tetragonal InPdClO₆ (P4₂nm, No. 102) | ML-r2SCAN shifted to the HSE06 gap | refractive index along the c axis at 589 nm: 2.41
rhombohedral Cr₃Rh₂O₁₂ (R3̄, No. 148) | ML-r2SCAN+U shifted to the HSE06 gap | refractive index along the c axis at 589 nm: 3.21
rhombohedral Na₃PO₃U (R3c, No. 161) | ML-r2SCAN shifted to the HSE06 gap | refractive index along the c axis at 589 nm: 2.32
trigonal BaCd(OH)₂I₂ (P3m1, No. 156) | ML-r2SCAN+rVV10 shifted to the HSE06 gap | refractive index along the c axis at 589 nm: 1.95
triclinic K₂Li₁₄Ti₃O₁₄ (P1, No. 1) | ML-r2SCAN shifted to the HSE06 gap | refractive index along the c axis at 589 nm: 1.75
hexagonal Nb₃TeI₇ (P6₃mc, No. 186) | ML-r2SCAN+rVV10 shifted to the HSE06 gap | refractive index along the c axis at 589 nm: 3.18
B2TeSe2 (I41md) | ML-r2SCAN+rVV10 shifted to the HSE06 gap | refractive index along the c axis at 589 nm: 2.89
Nb2Ir2GaSb (I-42d) | ML-r2SCAN shifted to the HSE06 gap | refractive index along the c axis at 589 nm: 5.74